| compound | space group | functional | result |
|---|---|---|---|
| Pt2NiAs | I4/mcm, No. 140 | ML-r2SCAN | estimated E_g 0.0 eV |
| interface between Nb (110) and wurtzite-type BeO (11−20) | - | ML-r²SCAN+rVV10 with HSE06 band edges | electron barrier height 4.7 eV |